All results below come from a machine-learned surrogate that estimates what the named method would give; none is a calculation or measurement. Some random noise has been added.

Method: ML-predicted HSE06 hybrid DFT; property: binding energy (isolated defects minus complex) for neutral pair from neutral constituents; structure: C incorporated on the S sublattice neighboring Pd incorporated on the Zn sublattice in zincblende ZnS (F-43m); value: 3.7 eV.
Our ML-predicted HSE06 hybrid DFT estimate of the pairing energy (isolated neutral defects minus neutral pair, positive if bound) for an added silver atom on top of the layer trapped at the Mo vacancy in 1L MoTe2 is 2.73 eV.
The ML-predicted HSE06 hybrid DFT data give the complex binding energy (sum of the two neutral formation energies minus that of the neutral pair) for substitutional strontium on the Te site and substitutional iron on the Te site on neighbouring sites in 1L MoTe2 as about 1.49 eV.
Result for interstitial Fe next to interstitial W in theta-Al2O3 (C2/m), ML-predicted HSE06 hybrid DFT level, binding energy (positive if they attract) (between neutral defects): 2.7 eV.
